Rough figures, taken from calculations and perturbed at random.

With exchange and correlation described by approximate HSE06 hybrid DFT, the binding energy (positive if they attract) (between neutral defects) for Mg on Ga's site next to Sn on Ga's site in wurtzite GaN (P63mc) is 3.48 eV.
Approximate r2SCAN+rVV10 with HSE06 band edges | WSSe on PtSeTe (remark: this method failed a lab check: barrier for holes) | hole barrier from the lower sheet into the upper | about 0.3 eV
Modelling the interface of GaAs on Ge(001) with approximate r2SCAN meta-GGA, one finds that the valence band offset (GaAs less Ge) is about -0.9 eV.
For the Na(i)-Zn(Si) associate in elemental silicon, approximate HSE06 hybrid DFT gives the binding energy (positive if they attract) (between neutral defects) as about 1.38 eV.
In the approximate HSE06 hybrid DFT description of vacancy-mediated Al diffusion on the B sublattice in boron monoarsenide (#216, zinc-blende, q=-3) (remark: The r2SCAN search in 216 sites also met a path whose top is at only about 3.4 eV), the top of the highest hop in which the guest moves is about 1.24 eV.
Approximate HSE06 hybrid DFT puts the binding energy (positive if they attract) (between neutral defects) for the V(Ge)-C(Si) associate in zinc-blende SiGe (long-range-ordered alloy) (remark: C_Si–v_Ge(0) can rearrange into a lower defect; C_Si(0) can rearrange into a lower defect; v_Ge(0) can rearrange into a lower defect) at 0.08 eV.
For the shift of the electron barrier of the Se_Si defect coordinated to 2 Ti and 3 Si at site 2 in plane 1 of Si/a-Ti0.50Si0.50 junction sample 13, approximate r2SCAN (Ansatz, on VASP's structure) yields about -0.29 eV.
Density functional theory with approximate r2SCAN+rVV10 with HSE06 band edges puts the electron barrier for Fm-3m Pt(111) on P-3m1 SrMg2As2(0001) (remark: this method failed a lab check: a barrier's change between two metals on one substrate) at about 0.9 eV.
The approximate r2SCAN+rVV10 data give the unrelaxed work of separation for monolayer α-In2Se3 (tetrahedral In down) contacted by Ru(11-20) (remark: the sheet didn't stay whole) as 4.93 J/m².
With exchange and correlation described by approximate HSE06 hybrid DFT, the transition level below conduction band (+2/+1) for the P(Si)-C(N) associate in beta-trisilicon tetranitride is about 5.2 eV.
